NbCoGe2 in Pmc21, (110) surface
functional: an ML model of the study of adsorption in HSE06 (starting from r2SCAN's structures)
E_ads of OH (HSE06): -0.67 eV

RbLiBaF4 in Cmcm
functional: ML-r2SCAN
mh: 4.9 m0

potassium in tungsten at 600 K
functional: ML-r2SCAN
ΔG_seg at grain boundaries: -2.72 eV

glassy In33Nb27Te23S17
functional: ML-r2SCAN+rVV10
remark: a learned potential made the glass
E_form: -0.32 eV per atom